ML-r²SCAN predicts that orthorhombic Bi₃Cu₄Ga₃In₆Rh₈ (Immm) has a shear modulus of 45 GPa.
ML-r²SCAN predicts that amorphous SiO₂/HfO₂ with a mixed-oxide dipole layer (50% Ac, 50% P) (remark: a learned potential made the glass; this method failed a lab check; the HfO2 is largely crystalline) has a threshold shift of -0.50 V.
ML-r²SCAN+rVV10 gives a (100)-oriented surface of tetragonal AlBe₅Sb₂ (I4/mcm) a surface energy of 0.6 J/m².
ML-r²SCAN with HSE06's shift predicts that non-crystalline Al₀.₇₄Si₀.₂₆O₁.₆₃ (remark: a learned potential made the glass; this method failed a lab check) has a predicted Tauc gap of 5.9 eV.
ML-r²SCAN+rVV10 with HSE06 band edges gives CuAu(101) on MgO(001) (rock salt structure) an electron barrier of 4.1 eV.
ML-HSE06 with spin–orbit coupling predicts that In0.25Al0.75As0.4375Sb0.5625/In0.1875Al0.8125Sb on In0.25Al0.75Sb(001) (remark: this method failed a lab check) has an electron barrier from the first layer into the second of 0.4 eV.
ML-r²SCAN+U predicts that orthorhombic CaMnO₁₂V₄ (Fddd) has a shear modulus of 31 GPa.
an ML model of a dielectric-dependent hybrid with spin–orbit coupling gives PbSnO3/LaAl0.25Lu0.75O3 on KNbO3(001) (remark: this method failed a lab check) a hole barrier from the first layer into the second of 0.0 eV.
ML-r²SCAN+rVV10 gives monoclinic BiDyK₂Te₄ (P2/m) an electron effective mass of 0.3 electron masses.
ML-r²SCAN+rVV10 predicts that a neutral Pb vacancy (VPb) in tetragonal Li₂PbSiTe₄ (I4̄2m) (Pb-rich) has a formation energy of 2.1 eV.
ML-r²SCAN predicts that InTaO4 (Cmcm) has a mean linear thermal expansion at 300 K of 3 ppm/K.
ML-r²SCAN predicts that a (110)-oriented surface of orthorhombic O₃PbRa (Pbcm) has a surface energy of 0.7 J/m².
ML-r²SCAN gives CoCa on amorphous SiO2 (remark: a learned potential made the glass) a unrelaxed work of separation of 2.2 J/m².
ML-r²SCAN+D3 gives non-crystalline Ge₀.₀₅Si₀.₁₃As₀.₂₁Te₀.₁₂Se₀.₄₉ (remark: a learned potential made the glass) a predicted gap without tail states of 1.7 eV.
ML-r²SCAN gives amorphous SiO2/HfO2 with an oxide layer of 50% Eu and 50% Tm, at 3.6×10¹⁴ cations/cm² (remark: a learned potential made the glass; this method failed a lab check; the HfO2 is largely crystalline) a threshold shift of -0.35 V.
ML-r²SCAN gives largely disordered ZnZr on amorphous ZrO2 with 4.5 O/nm² between them (remark: a learned potential made the glass; this method failed a lab check) an effective work function of 3.6 eV.
ML-r²SCAN gives the interface between Ni₂Si and GaN(101̄0) an interface energy of 1.8 J/m².
ML-r²SCAN predicts that monoclinic KO₁₂P₄Tm (C2/c) (remark: without LO-TO splitting) has a highest zone-center phonon of 1338 cm⁻¹.
ML-HSE gives orthorhombic Al₃InO₅ (I2₁2₁2₁) a predicted band gap of 3.3 eV.
ML-r²SCAN predicts that hexagonal CaCu₁₈Ga₂Y₉ (P6/mmm) has a plasma frequency of 3.5 eV.
ML-r²SCAN predicts that monoclinic Pt₂Sb₂Sr (P2₁/m) has a plasma frequency of 4.1 eV.
ML-GGA-PBEsol predicts that monoclinic ordered Co₃Ir₂ZnGa₃.₅Al₀.₅ (C2/m) has a predicted band gap of 0.0 eV.
ML-r²SCAN+rVV10 gives the MgI₂(0001) [P3̄m1]/AuSn₄(010) [Ccce] interface (remark: this method failed a lab check) a work of separation of 0.3 J/m².
ML-r²SCAN gives the interface between TiZn₂ and AlN(0001̄) an interface energy of 1.6 J/m².
ML-r²SCAN with HSE06's shift predicts that amorphous Si76Zn15B9 oxide (remark: a learned potential made the glass; this method failed a lab check) has a predicted Tauc gap of 5.6 eV.
ML-r²SCAN predicts that the interface between Ti₂Pd and Si(110), with C segregated at the interface has an interface energy of 0.1 J/m².
ML-r²SCAN+rVV10 with HSE06 band edges gives the BaSiF₆(112̄0) [R3̄m]/TiCoSb(110) [F4̄3m] heterojunction a valence offset (film less substrate) of -6.4 eV.
ML-r²SCAN+rVV10 predicts that Cs2WS4 (Pnma) has an electron effective mass of 1.5 electron masses.
ML-HSE predicts that FeCu6Ni2SbO10 (P212121) has an electronic permittivity of 5.3.
ML-r²SCAN+rVV10 gives non-crystalline Si₀.₀₇Se₀.₉₃ (remark: a learned potential made the glass) a formation energy of 0.0 eV/atom.
ML-r²SCAN predicts that VAgBIr (P4/mmm) has a shear modulus of 91 GPa.
ML-r²SCAN+rVV10 with HSE06 band edges predicts that a ZrB₁₂(111) [Fm3̄m]/MoTe₂(0001) [P6₃/mmc] Schottky contact (remark: this method failed a lab check) has an electron barrier of 0.6 eV.